Properties predicted by machine learning for known or invented materials

According to ML-r2SCAN+rVV10, the (01-12) surface of Lu2SeS2 (P3121) has a surface energy σ of 0.75 J m-2. According to ML-r2SCAN+rVV10, CoZn16In15Sb16As16 (P1) has a heat of formation of -0.20 eV per atom. At the ML-r2SCAN meta-GGA level, LiHo3P4 (I222) shows a Drude plasma frequency of 2.08 eV. At the ML-r2SCAN+rVV10 with HSE06 band edges level, Mg2PN3 (100) [Cmc21] on top of SiO2 (110) [I-42d] shows a VBO (Mg2PN3 relative to SiO2) of 3.75 eV. At the ML-r2SCAN meta-GGA level, ZrNb3Co8 (P3m1) shows a shear modulus μ of 73 GPa. According to ML-r2SCAN meta-GGA, Pr12Pt6Tl (Im-3) has a heat of formation of -0.85 eV per atom. At the ML-r2SCAN meta-GGA level, KMg4Al9Si9O36 (P1) shows a static dielectric constant ε0 of 5.89. At the ML-r2SCAN+rVV10 level, a CsHg2VCl8(010) slab (P-1) shows a surface energy σ of 0.21 J m-2. According to ML-HSE06 with spin–orbit coupling, the AlGaAs (75% Al)/In0.125Al0.125Ga0.75As0.8125Sb0.1875 interface on GaSb(001) (remark: this method failed a lab check) has a VBO (Al0.75Ga0.25As relative to In0.125Al0.125Ga0.75As0.8125Sb0.1875) of -0.38 eV. According to ML-r2SCAN meta-GGA, Ca/Sr site exchange in SrCaSi (Pnma) (charge: 0) has a ΔE for site exchange of a nearby atom pair of 0.35 eV. At the ML-r2SCAN meta-GGA level, N/O site exchange in Mn5ON4 (Immm) (charge: 0) shows a ΔE for site exchange of a nearby atom pair of -0.19 eV. According to ML-r2SCAN meta-GGA, a Zn(TaO3)2·H2O(11-1) slab (P21/c) has an ionization energy of 7.30 eV. According to ML-r2SCAN+rVV10 with HSE06 band edges, a vacant Te site in W2Te3Se (Cmce) (in the growth environment that most promotes this defect) (remark: further charges may be stable) has an energy of defect formation with the Fermi level at the gap centre of 2.54 eV. At the ML-r2SCAN+U level, Ba4SrHf5O15 (R-3m) shows a heat of formation of -3.73 eV per atom. At the ML-HSE06 hybrid DFT level, a F substitutional on O in BaBiSbO6 (P-31c) (remark: further charges may be stable) shows an E(+1/0) - E_VBM of 2.66 eV. According to ML-r2SCAN meta-GGA, HfZn2/6H-SiC (0001) has an interfacial energy γ of 0.92 J m-2. According to ML-HSE06 hybrid DFT, Ba2ZnO2 (I4/mmm) has an estimated VBM–CBM gap of 0.00 eV. At the ML-HSE06 hybrid DFT level, Ca(AsI6)2 (P-4m2) shows an optical permittivity ε_opt of 5.54. At the ML model of a learned potential level, amorphous La75As25 oxynitride with 36% N shows a mass per unit volume of 5.69 g cm⁻³. According to an ML model of a dielectric-dependent hybrid with spin–orbit coupling, KTa0.5Sb0.5O3/K0.5Na0.5SbO3 on Sr0.5Pb0.5TiO3(001) (remark: this method failed a lab check) has a VBO (KTa0.5Sb0.5O3 relative to K0.5Na0.5SbO3) of -0.03 eV. According to ML-r2SCAN+rVV10, a C18H24CdN10O6(100) slab (P-1) (from the bulk band edges) has an ionization energy of 5.99 eV. At the ML-r2SCAN meta-GGA level, LiNb2AgO6 (C2/m) (at 300 K) shows a lattice thermal conductivity κ_pure of isotopically pure material of 2.00 W/mK. At the ML-r2SCAN meta-GGA level, BaSi3 on amorphous HfO2 (remark: a learned potential made the glass) shows an unrelaxed interfacial separation energy per unit area of 1.60 J m-2. At the ML-r2SCAN meta-GGA level, Ba3BeIn16Te4As16 (C2/c) shows an ε_elec from r2SCAN of 11.9. At the ML-r2SCAN with hybrid band edges level, Sc0.9P0.1O1.6 on GaAs (remark: a learned potential made the glass; this method failed a lab check) shows a CBO (Sc0.9P0.1O1.6 relative to GaAs) of 2.26 eV. According to ML-r2SCAN meta-GGA, Mg5Pd3Cu (P63/mcm) has an estimated VBM–CBM gap of 0.00 eV. According to ML-r2SCAN0, AlCO3 (R-3c) (remark: without LO-TO splitting) has a top zone-centre optical mode of 1472 cm-1. According to ML-r2SCAN+rVV10, Fe2O3 (0001) [R-3c]/YOF (0001) [R-3m] (remark: this method failed a lab check) has a W_sep of 0.77 J m-2. According to ML-r2SCAN meta-GGA, Ga5Si2 (Cccm) has a Drude plasma frequency of 7.77 eV. According to ML-r2SCAN meta-GGA, Ga3BO6 (R-3) has a shear modulus μ of 107 GPa. According to ML-r2SCAN meta-GGA, Fe5Ni5Ir2 (C2/m) has a Drude plasma frequency of 4.06 eV. According to ML-r2SCAN meta-GGA, a neutral Bi vacancy in CaMg2Bi2 (P4/nmm) (Bi-rich) has an E_f of 2.20 eV.